Approximate values from a learned model for real and hypothetical materials (not first-principles results).

At the ML-r²SCAN+rVV10 level, Se₀.₄Te₀.₃₅Sb₀.₂₅ glass (remark: a learned potential made the glass) shows an energy of formation from the elements of 0.0 eV atom⁻¹. According to ML-r²SCAN+rVV10, silicon yttrium aluminum oxynitride glass (Y/(Si+Y+Al) = 0.19, Al/(Si+Y+Al) = 0.12, N/(N+O) = 0.48) (remark: a learned potential made the glass) has an energy of formation from the elements of -2.2 eV atom⁻¹. According to ML-r²SCAN, glassy Fe₀.₈₅P₀.₁₂Co₀.₀₃ (remark: a learned potential made the glass) has an energy of formation from the elements of 0.0 eV atom⁻¹. At the ML-r²SCAN+rVV10 level, Se₀.₉₂In₀.₀₈ glass (remark: a learned potential made the glass) shows an energy of formation from the elements of 0.0 eV atom⁻¹. At the ML-r²SCAN level, amorphous Co47Fe26Ta11Ni16 (remark: a learned potential made the glass) shows an energy of formation from the elements of 0.1 eV atom⁻¹. According to ML-r²SCAN+rVV10, carbon-hydrogen glass (64 at.% C and 36 at.% H, mass density 2.023 g cm⁻³) (remark: a learned potential made the glass) has an energy of formation from the elements of 0.2 eV atom⁻¹. According to ML-r²SCAN+rVV10, Al₀.₉₄Ba₀.₀₆O₁.₄₇ glass (remark: a learned potential made the glass) has an energy of formation from the elements of -3.2 eV atom⁻¹. According to ML-r²SCAN+rVV10, Ta₀.₃Zr₀.₂₈Ti₀.₂₇La₀.₁₅O₂.₀₈ glass (remark: a learned potential made the glass) has an energy of formation from the elements of -3.4 eV atom⁻¹. According to ML-r²SCAN+rVV10, Sn₀.₄₆Ga₀.₄Hf₀.₁₄O₁.₈ glass (remark: a learned potential made the glass) has an energy of formation from the elements of -2.1 eV atom⁻¹. At the ML-r²SCAN+rVV10 level, Te₀.₄₈S₀.₃₈Ge₀.₁₄ glass (remark: a learned potential made the glass) shows an energy of formation from the elements of 0.0 eV atom⁻¹. According to ML-r²SCAN+rVV10, amorphous C79H8Ca9N4 at 2.312 g/cm³ (remark: a learned potential made the glass) has an energy of formation from the elements of 0.2 eV atom⁻¹. According to ML-r²SCAN+rVV10, Hf₀.₅Zr₀.₃₅Ta₀.₁₅O₂.₀₈ glass (remark: a learned potential made the glass) has an energy of formation from the elements of -3.6 eV atom⁻¹. At the ML-r²SCAN level, amorphous Ti34Ni27B39 (remark: a learned potential made the glass) shows an energy of formation from the elements of -0.5 eV atom⁻¹. At the ML-r²SCAN+rVV10 level, amorphous Al52Zn40W8 oxide (remark: a learned potential made the glass) shows an energy of formation from the elements of -2.6 eV atom⁻¹. According to ML-r²SCAN+rVV10, glassy Ti₀.₅₆Zr₀.₄₄ (remark: a learned potential made the glass) has an energy of formation from the elements of 0.1 eV atom⁻¹. According to ML-r²SCAN+rVV10, Si₀.₅₇Zn₀.₄₃O₁.₅₇ glass (remark: a learned potential made the glass) has an energy of formation from the elements of -2.5 eV atom⁻¹. At the ML-r²SCAN+rVV10 level, amorphous Al49Ge33Si18 oxynitride with 19% N (remark: a learned potential made the glass) shows an energy of formation from the elements of -2.3 eV atom⁻¹. According to ML-r²SCAN, glassy Sr₀.₆Ni₀.₂₂B₀.₁₄Ir₀.₀₄ (remark: a learned potential made the glass) has an energy of formation from the elements of -0.1 eV atom⁻¹. At the ML-r²SCAN+rVV10 level, In₀.₇₁Mg₀.₂₁Al₀.₀₈O₁.₄ glass (remark: a learned potential made the glass) shows an energy of formation from the elements of -2.1 eV atom⁻¹. At the ML-r²SCAN+rVV10 level, Si₀.₇₈Ag₀.₁₈Zr₀.₀₄ glass (remark: a learned potential made the glass) shows an energy of formation from the elements of 0.3 eV atom⁻¹. At the ML-r²SCAN+rVV10 level, amorphous Zr78Y13Nb9 oxide (remark: a learned potential made the glass) shows an energy of formation from the elements of -3.6 eV atom⁻¹. At the ML-r²SCAN+rVV10 level, Te₀.₉₂As₀.₀₅Sb₀.₀₃ glass (remark: a learned potential made the glass) shows an energy of formation from the elements of 0.1 eV atom⁻¹. According to ML-r²SCAN+rVV10, Se₀.₆₈Sb₀.₁₅Te₀.₀₉In₀.₀₈ glass (remark: a learned potential made the glass) has an energy of formation from the elements of -0.1 eV atom⁻¹. According to ML-r²SCAN+rVV10, In₀.₃₉Hf₀.₂₉Sn₀.₂₆Y₀.₀₆O₁.₇₈ glass (remark: a learned potential made the glass) has an energy of formation from the elements of -2.5 eV atom⁻¹.